Machine-learning estimates, not calculations

HfO2 (Pca21), N on O's site next to Na on Hf's site; ML-predicted DFT-HSE06 (remark: shallow levels aren't counted); transition level above valence band (-1/-2): 2.55 eV